1. O-terminated diamond(111)–Hf₂Ni interface: ML-r²SCAN interface energy -6.74 J/m²
2. ZnO(000-1)–PtGe₂ interface: ML-r²SCAN interface energy 1.13 J/m²
3. CdTe(001)–TaRh₃ interface: ML-r²SCAN interface energy 1.09 J/m²
4. c-BN(001)–Rh₂P interface: ML-r²SCAN interface energy 4.62 J/m²
5. BeTe(001)–Hf₃Rh₅ interface: ML-r²SCAN interface energy 1.04 J/m²
6. Ga₂AsSb(001)–PtSi interface: ML-r²SCAN interface energy 0.52 J/m²
7. ZnO(0001)–NbIr interface: ML-r²SCAN interface energy -0.87 J/m²
8. β-Ga₂O₃(001)–Zr₃Si₂ interface: ML-r²SCAN interface energy -2.19 J/m²
9. V2C on Si(111), with segregated O: ML-r²SCAN interface energy 0.03 J/m²
10. HfPd3 on diamond(001): ML-r²SCAN interface energy 4.69 J/m²
11. GaP(110)–Ru₂Si interface: ML-r²SCAN interface energy 0.71 J/m²
12. c-BN(110)–Ti₄P₃ interface: ML-r²SCAN interface energy 3.25 J/m²